These calculated values have been blurred a little, so none is exact.

For the energy of the lowest-lying structure found with net charge +2 and pair distance 4.9 Å, referenced to the closest pair of the F_O-F_O complex in tetragonal TiSrO₃ (I4/mcm) (remark: sensitive to the host's soft mode; the perfect host can distort, which the reference lacks), approximate r2SCAN yields -0.25 eV.
This section concerns As on Ge's site next to C on Ge's site in diamond-cubic Ge (Fd-3m), whose energy of the lowest-lying structure found with net charge +1 and pair distance 4.71 Å, referenced to the closest pair in approximate r2SCAN is -0.48 eV.
Method: approximate r2SCAN; property: energy of the lowest-lying structure found with net charge -1 and pair distance 3.61 Å, referenced to the closest pair; structure: the Al_Si-Si_C complex in 4H-SiC; value: about -0.41 eV.
As for the Ca_Al-Zn_Al complex in alpha-Al₂O₃ (R-3c), the energy of the lowest-lying structure found with net charge -2 and pair distance 3.85 Å, referenced to the closest pair with approximate r2SCAN comes out at about -0.22 eV.
The approximate r2SCAN result for the energy of the lowest-lying structure found with net charge -1 and pair distance 4.77 Å, referenced to the closest pair of the P_S-V_S complex in molybdenite (MoS₂) (P6₃/mmc) is -0.07 eV.
The energy of the lowest-lying structure found with net charge -1 and pair distance 4.56 Å, referenced to the closest pair that approximate r2SCAN assigns to Al on Zn's site next to a vacancy of Zn in wurtzite ZnO (P63mc) is 0.1 eV.
The table lists the approximate r2SCAN energy of the lowest-lying structure found with net charge +4 and pair distance 3.23 Å, referenced to the closest pair for the Sn_Zn-V_O complex in ZnO (remark: Sn_Zn–v_O(+4) may not be converged) as about -0.1 eV.
If you need the energy of the lowest-lying structure found with net charge -3 and pair distance 4.56 Å, referenced to the closest pair for the Sr_Zr-Y_Zr complex in monoclinic ZrO₂ (P2₁/c), approximate r2SCAN gives about -0.31 eV.
